Rough figures, taken from calculations and perturbed at random.

Turning to the In_Sn-Zn_Sn complex in rutile tin dioxide (P4_2/mnm, No. 136) (remark: the host may rearrange around In_Sn–Zn_Sn(0)), the approximate HSE06 hybrid DFT Eb (positive means attraction) for neutral pair from neutral constituents amounts to about 1.19 eV.
The entry for the C_O-Ca_Hf complex in m-hafnium oxide (remark: the host may rearrange around Ca_Hf(0)) records the approximate HSE06 hybrid DFT Eb (positive means attraction) for neutral pair from neutral constituents as about 5.4 eV.
In the case of As in place of N at the interface of AlN on GaN(0001) (2.85×10¹⁴ per cm²), the segregation energy E_seg from the GaN interior from approximate HSE06 hybrid DFT is about 0.02 eV.
Within approximate r2SCAN meta-GGA, the E_mig along [0 0 1] for platinum interstitial migration in zircon-type ZrSiO4 (+2 charge state) comes to 1.41 eV.
The approximate r2SCAN+rVV10 with HSE06 band edges number for the p-type SBH of the Pm-3m TmAu(100)/Immm Na2PtO2(001) interface (remark: this method failed a lab check: a barrier's change between two metals on one substrate; 4f levels left out) is 2.01 eV.
Note on the Sc_Hf-H_i complex in polar orthorhombic hafnium oxide (Pca2_1, No. 29): (0/2-) transition level below the conduction band with approximate HSE06 hybrid DFT is about 1.5 eV.
System: 1L-PtS2/1L-Mo0.5W0.5Te2; functional: approximate r2SCAN+rVV10 with HSE06 band edges; barrier height for electrons going from Mo0.5W0.5Te2 to PtS2: -0.23 eV.
The segregation energy E_seg from the In0.25Ga0.75N interior that approximate HSE06 hybrid DFT assigns to P incorporated on the N sublattice at the In0.25Ga0.75N-on-GaN(0001) interface (at a coverage of 2.85 × 10¹⁴ atoms cm⁻²) is -0.1 eV.
Approximate r2SCAN+rVV10 with HSE06 band edges | 1L-BiOCl/1L-ZrNCl | barrier height for electrons going from ZrNCl to BiOCl | about -0.2 eV
At the approximate r2SCAN meta-GGA level, the E_mig along [1 1 -1] for nitrogen interstitial migration in garnet YAG (-1 charge state) is 0.93 eV.
Using approximate HSE06 hybrid DFT, we find that the E_mig along [0 0 1] for palladium interstitial migration in orthorhombic disilicon dinitride oxide (+1 charge state, unpaired electrons: 1) is 0.44 eV.
Next is sulfur interstitial migration in zincblende zinc telluride (-2 charge state), where approximate r2SCAN meta-GGA puts the 3D migration energy barrier Em at about 0.69 eV.
Checked the approximate r2SCAN meta-GGA activation barrier for migration along the (0 0 1) plane (upper bound) for B migration by the interstitial mechanism in NiSi (Pnma, orthorhombic) and got about 1.38 eV.
